| Formula | Symmetry | Theory | Predicted least direct gap [eV] |
|---|---|---|---|
| Hf2Pt2InBi | I-42d | ML-r2SCAN | 0.93 |
| SrAl2S4 | Pnma | ML-r2SCANh | 4.18 |
| NaY3SiS3 | I4132 | ML-HSE06 | 0.52 |
| Hg2Ta2O7 | C2/c | ML-r2SCAN+U | 2.54 |
| Rb2IrO2Cl4 | C2/m | ML-r2SCAN+U | 1.09 |
| SrFe2(AsO4)2 | P-1 | ML-r2SCAN+U | 2.35 |
| BaAg2CoF6 | P21/c | ML-HSE06 | 3.52 |
| LaMgZn2SbS6 | P1 | ML-r2SCAN+rVV10 | 2.22 |
| Ga6AsP5 | P31m | ML-r2SCAN+rVV10 | 1.68 |
| Ba6MgHgTe8 | P21/c | ML-r2SCAN | 1.50 |
| Cu2CdGeS4 | I-42m | ML-r2SCAN+rVV10 | 0.73 |
| Ag2HgSnSe3S | Cm | ML-GW (G0W0@HSE06) | 0.76 |
| CdFe2Se4 | I-4 | ML-HSE06 | 2.18 |
| C14O4Cl4F6 | P-1 | ML-HSE06 | 2.94 |
| Ac3Ga5O12 | Ia-3d | ML-HSE06+D3 | 4.62 |
| orthorhombic beta-NaVO(PO4) | - | ML-HSE06 | 3.39 |
| K2CaP4O12 | P4/nbm | ML-HSE06 | 7.34 |
| NiTeO4 | Imma | ML-HSE06 | 2.77 |
| Ag6Br5F | C2/m | ML-HSE06 | 2.02 |
| Sn3Ac4O12 | P-1 | ML-r2SCAN | 3.15 |
| Y2Cu2O2TeSe | P4mm | ML-HSE06 | 2.09 |
| RbZnF3 | P212121 | ML-HSE06 | 6.76 |
| Bi2YInO6 | P4/mmm | ML-r2SCAN+U | 1.95 |
| Mg2CdTeSe2 | I-4m2 | ML-HSE06 | 2.45 |